Surrogate-model predictions

Formula, Symmetry, System, Functional, Remark, Result
monoclinic HfO2, P21/c, Ag on the Hf site paired with a C atom occupying an O site, ML-predicted HSE06, shallow levels aren't counted, transition level above valence band (-2/-3) 4.02 eV
HfZrO4, Pc, "B on Zr's site next to Fe on Zr's site, an ordered alloy", surrogate HSE06, shallow levels aren't counted, E_C − ε(+2/+1) 5.01 eV